# Surrogate-model predictions for possibly hypothetical materials (not simulated directly)

[ML-r²SCAN] Sr4MnZn2RuO10 (space group P21), (001) surface: γ_surf = 1.1 J m⁻²
[ML-r²SCAN] amorphous Hf53Cu29Al18 oxide (remark: a learned potential made the glass): static dielectric constant ε0 = 17